Crystal, Method, Remark, Zero-frequency dielectric constant
melt-quenched amorphous Ca0.7Si0.3O0.52N0.52, ML-r2SCAN, a learned potential made the glass, 14
amorphous Zr74Fe22B4 oxide, ML-r2SCAN, a learned potential made the glass, 22
melt-quenched amorphous (ZnO)0.54(HfO2)0.26(GeO2)0.2, ML-r2SCAN, a learned potential made the glass, 14
amorphous Se52As33W15 oxide, ML-r2SCAN, a learned potential made the glass, 10
melt-quenched amorphous Si0.56Ca0.44O1.358N0.134, ML-r2SCAN, a learned potential made the glass, 9
amorphous Fe49Ti32Zr12Hf7 oxide, ML-r2SCAN, a learned potential made the glass, 21
melt-quenched amorphous (Al2O3)0.661(TiO2)0.22(ZrO2)0.085(Ta2O5)0.034, ML-r2SCAN, a learned potential made the glass, 12
"melt-quenched amorphous Si52C22N26 (at.%, ρ = 2.215 g/cm³)", ML-r2SCAN, a learned potential made the glass, 10
amorphous Al46La20Mg17Hf17 oxide, ML-r2SCAN, a learned potential made the glass, 14
melt-quenched amorphous (HfO2)0.49(GeO2)0.34(SiO2)0.17, ML-r2SCAN, a learned potential made the glass, 11
melt-quenched amorphous (SiO2)0.675(Nb2O5)0.124(HfO2)0.142(La2O3)0.059, ML-r2SCAN, a learned potential made the glass, 9
melt-quenched amorphous La0.54Zr0.32Si0.14O1.093N0.425, ML-r2SCAN, a learned potential made the glass, 24